{"formula": "PdBi2 contact to ML SnSe2", "xc": "ML-r2SCAN+rVV10", "work of separation without relaxation [J/m^2]": 0.5}
{"formula": "monolayer antimonene on Au(110)", "xc": "ML-r2SCAN+rVV10", "work of separation without relaxation [J/m^2]": 1.1}